At the ML-DFT (r2SCAN) level, ZrLaAuAl$_3$ intermetallic (P$\bar{4}$2m) shows a density of 6.71 g/cm^3.

At the ML-r²SCAN with spin–orbit coupling level, K2BaThO4 (P2/m) shows a valence-band linear Rashba/Dresselhaus spin-splitting coefficient of 0.0000 eV Å.

According to ML-DFT (r2SCAN), the cerium scandium chromium nitride Ce$_6$ScCr$_{30}$N$_{35}$ (P$\bar{4}$m2) has a density of states at the Fermi level with spin-orbit coupling of 0.398 per eV per atom.

According to ML-DFT (r2SCAN), Ta$_{14}$NbRh intermetallic (Cmmm) has a D(E$_F$) of 1.02 per eV per atom.

At the ML-DFT (r2SCAN) level, In$_3$AgPt$_2$CaLa$_2$ (Amm2) shows a reflectivity (633 nm) of 58.2 %.

At the ML-r²SCAN with spin–orbit coupling level, C18H13FAt (C2/c) shows a spin splitting of the conduction band of 0.0 meV.

At the ML-DFT (r2SCAN) level, AlPd$_4$Te$_2$O$_3$ (I4/mmm) shows a modulus of elasticity of 78 GPa.

At the ML-r²SCAN+rVV10 level, the rubidium lithium tantalum selenide Rb$_2$LiTaSe$_4$ (I$\bar{4}$2m) shows a predicted min. direct gap (incl. SOC) of 2.22 eV.